Estimated by a model fitted to DFT

ML-r2SCAN+rVV10 predicts that ScB2(0001) on a Ta2C(01-11) substrate has a separation work of 5.3 J/m².

ML-r2SCAN+rVV10 gives ScSi(111) on a Cu(111) substrate a separation work of 2.8 J/m².

ML-r2SCAN+rVV10 predicts that LaSb(100) on a Ta3Al2C(100) substrate has a separation work of 2.1 J/m².

ML-r2SCAN+rVV10 predicts that Nb3B2(100) on a Mo2GaC(10-10) substrate has a separation work of 3.8 J/m².

ML-r2SCAN+rVV10 gives NbRuSb(110) on a tetragonal HfO2(100) substrate a separation work of 1.9 J/m².

ML-r2SCAN+rVV10 gives Mo3Al2C(110) on an YB2(11-20) substrate a separation work of 3.8 J/m².

ML-r2SCAN+rVV10 predicts that V3B4(001) on a PbSe(100) substrate (remark: this method failed a lab check: work of separation) has a separation work of 2.1 J/m².

ML-r2SCAN+rVV10 predicts that Ti(0001)/wolframite-type ZnWO4(010) (remark: this method failed a lab check: a work of adhesion's change between two substrates) has an ideal work of separation (W_sep) of 3.6 J/m².